Compound, Space group, Method, Remark, Result
"amorphous K-P-O-N (cation ratio K:P = 61:39, N/(N+O) = 0.41)", -, ML-r2SCAN+rVV10, a learned potential made the glass, mean coordination of the cations 5.2
TiMnVFe₅N₃, "P6₃/mmc, no. 194", ML-r2SCAN meta-GGA, -, density of states at the Fermi level 0.55 per eV per atom
Cu3TeS2, P2/m, ML-r2SCAN meta-GGA, -, ρλ 21 ×10⁻¹⁶ Ω m²
Zr₅TiMn₈Ag₄, "Pmmn, no. 59", ML-r2SCAN meta-GGA, -, vibrational Helmholtz free energy at 100 K 24 meV/atom